Estimates, from a fitted model

# ML-estimated elastic stiffness c_44 [gigapascals]; ML-estimated highest zone-center phonon frequency [cm⁻¹]; ML-estimated thermal conductivity [W/(m K)]; ML-estimated enthalpy of formation [eV per atom]; ML-estimated Vickers hardness [GPa]
CoF8Sr2Tl2 = 19.2 466 0.86 -2.96 1.89
K3NaNb3InF22 = 8.4 716 1.02 -3.18 1.71
PrAlV2Ga2O11 = 45.4 972 2.35 -2.74 7.9
BaNaF3 = 28.7 339 2.69 -3.71 1.02
Nb0.08Ta1.92C0.92 = 129 659 44.6 -0.67 10.3
ScV2 = 23.7 303 14.7 -0.02 3.22
Ba9Ce2CoGe2 = 6.1 153 0.450 -0.32 0.98
Ag5P0.4As0.6O4Te = 22.2 760 0.51 -0.74 1.68
Zr2Si3C = 122 549 27.1 -0.73 9.6
I3NaSr = 6.6 156 0.53 -1.76 0.448
Pd3.012Au0.068Sn0.782In0.138 = 73 211 23.2 -0.48 3.09
Rb3CoCl5 = 6.3 265 0.95 -1.88 0.72
Ag0.99Au0.01 = 47.3 171 418 0.00 1.10
Mg3InCl9 = 8.3 382 1.47 -1.95 1.09
Al0.8Ni6.32V0.176W0.704 = 130 319 18.9 -0.20 4.52
SiZn = 41.6 355 18.4 0.01 5.2